## Sc2TiPt2In3 (Amm2)
ML-r2SCAN meta-GGA results
vt: 2.37 km s⁻¹

## CaMg4Sn6As2Pd3 (Cmc21)
ML-r2SCAN meta-GGA results
vt: 2.16 km s⁻¹

## Ba3Cu8Mo4PO19 (P-1)
ML-r2SCAN meta-GGA results
vt: 2.35 km s⁻¹

## Al2Zn5Re2Ir3Rh (R-3)
ML-r2SCAN meta-GGA results
vt: 2.46 km s⁻¹

## Ca7SnGe16O40 (Cm)
ML-r2SCAN meta-GGA results
vt: 3.61 km s⁻¹

## Ag2SO3 (R3)
ML-r2SCAN meta-GGA results
vt: 1.28 km s⁻¹

## NdCdTl (P4mm)
ML-r2SCAN meta-GGA results
vt: 1.73 km s⁻¹

## Zr3Pt7B2 (R-3m)
ML-r2SCAN meta-GGA results
vt: 2.45 km s⁻¹